Surrogate-model predictions

## AlN (aluminum nitride), pair made of Ca replacing Al and Lu replacing Al (Ca_Al–Lu_Al)
ML-hybrid DFT (HSE06) results
remark: shallow levels aren't counted
ε(+/0) − Ev: 0.52 eV

## monoclinic HfO2 (space group P21/c), C on O's site next to W on Hf's site
estimated hybrid DFT (HSE06) results
remark: shallow levels aren't counted
ε(6+/4+) − Ev: 2.02 eV

## InP (indium phosphide), pair made of C replacing In and a Ni interstitial defect (C_In–Ni_i)
ML-hybrid DFT (HSE06) results
remark: shallow levels aren't counted
ε(2+/+) − Ev: 0.06 eV

## ZnSe (zinc selenide), pair made of Ge replacing Zn and Mg replacing Zn (Ge_Zn–Mg_Zn)
surrogate hybrid DFT (HSE06) results
remark: shallow levels aren't counted
ε(2+/0) − Ev: 1.41 eV

## monoclinic zirconia (space group P21/c), pair made of Ga replacing Zr and a Co interstitial defect (Ga_Zr–Co_i)
ML-estimated hybrid DFT (HSE06) results
remark: shallow levels aren't counted
ε(3+/2+) − Ev: 0.2 eV

## 4H-SiC (space group P63mc), As on C's site next to Sc on Si's site
ML-estimated hybrid DFT (HSE06) results
remark: shallow levels aren't counted
ε(+/0) − Ev: 0.36 eV

## tetragonal rutile tin dioxide, pair made of Ca replacing Sn and Cu replacing Sn (Ca_Sn–Cu_Sn)
ML-predicted hybrid DFT (HSE06) results
remark: shallow levels aren't counted
ε(3-/4-) − Ev: 2.55 eV

## beta-gallium oxide, pair made of B replacing Ga and C replacing O (B_Ga–C_O)
ML-predicted hybrid DFT (HSE06) results
remark: shallow levels aren't counted
ε(2+/0) − Ev: 2.78 eV

## alpha-quartz SiO2 (space group P3221), Al on Si's site next to a vacancy of Si
estimated hybrid DFT (HSE06) results
remark: shallow levels aren't counted
ε(3-/4-) − Ev: 6.11 eV

## alpha-Al2O3 (space group R-3c), Re on Al's site next to interstitial H
surrogate hybrid DFT (HSE06) results
remark: shallow levels aren't counted
ε(0/-) − Ev: 5.44 eV

## GaAs (gallium arsenide), pair made of Sr replacing Ga and a missing As atom (Sr_Ga–v_As)
ML-estimated hybrid DFT (HSE06) results
remark: shallow levels aren't counted
ε(2+/0) − Ev: 0.29 eV

## bixbyite indium oxide (space group Ia-3), pair made of C replacing O and P replacing In (C_O–P_In)
estimated hybrid DFT (HSE06) results
remark: shallow levels aren't counted
ε(8+/6+) − Ev: 0.62 eV

## zircon-type hafnium silicate, pair made of Sn replacing Hf and Ta replacing Hf (Sn_Hf–Ta_Hf)
ML-hybrid DFT (HSE06) results
remark: shallow levels aren't counted
ε(2-/3-) − Ev: 6.37 eV

## rutile GeO2 (space group P42/mnm), B on Ge's site next to interstitial Cl
ML-hybrid DFT (HSE06) results
remark: shallow levels aren't counted
ε(2+/+) − Ev: 0.44 eV

## InGaZnO4 (IGZO) (space group P2/m), pair made of Be replacing Zn and Mn replacing Zn (Be_Zn–Mn_Zn), ordered arrangement of the alloy atoms
estimated hybrid DFT (HSE06) results
remark: shallow levels aren't counted
ε(2+/+) − Ev: 0.52 eV

## GaN (gallium nitride), pair made of K replacing Ga and a Li interstitial defect (K_Ga–Li_i)
ML-predicted hybrid DFT (HSE06) results
remark: shallow levels aren't counted
ε(+/0) − Ev: 0.71 eV

## zinc-blende SiGe, pair made of P replacing Ge and a Co interstitial defect (P_Ge–Co_i), ordered arrangement of the alloy atoms
surrogate hybrid DFT (HSE06) results
remark: shallow levels aren't counted
ε(+/0) − Ev: 0.84 eV

## cubic scandium oxide, pair made of Cu replacing Sc and Mg replacing Sc (Cu_Sc–Mg_Sc)
estimated hybrid DFT (HSE06) results
remark: shallow levels aren't counted
ε(2-/3-) − Ev: 3.28 eV

## h-boron nitride (space group P63/mmc), pair made of W replacing B and a missing N atom (W_B–v_N)
surrogate hybrid DFT (HSE06) results
remark: shallow levels aren't counted
ε(0/-) − Ev: 4.35 eV

## C (space group Fd-3m), interstitial Li next to interstitial N
surrogate hybrid DFT (HSE06) results
remark: shallow levels aren't counted
ε(+/0) − Ev: 1.46 eV

## Si (silicon), pair made of a N interstitial defect and a Na interstitial defect (N_i–Na_i)
estimated hybrid DFT (HSE06) results
remark: shallow levels aren't counted
ε(2+/+) − Ev: 0.06 eV

## Si2N2O (space group Cmc21), Ca on Si's site next to interstitial F
ML-predicted hybrid DFT (HSE06) results
remark: shallow levels aren't counted
ε(2-/3-) − Ev: 3.23 eV

## zinc-blende AlAs (space group F-43m), Te on As's site next to interstitial K
ML-predicted hybrid DFT (HSE06) results
remark: shallow levels aren't counted
ε(2+/0) − Ev: 1.98 eV

## beta-silicon nitride, pair made of Sn replacing Si and Ti replacing Si (Sn_Si–Ti_Si)
ML-estimated hybrid DFT (HSE06) results
remark: shallow levels aren't counted
ε(-/2-) − Ev: 4.51 eV

## HfZrO4 (HZO) (space group Pc), hafnium–zirconium divacancy (v_Hf–v_Zr), ordered arrangement of the alloy atoms
estimated hybrid DFT (HSE06) results
remark: shallow levels aren't counted
ε(6-/8-) − Ev: 2.55 eV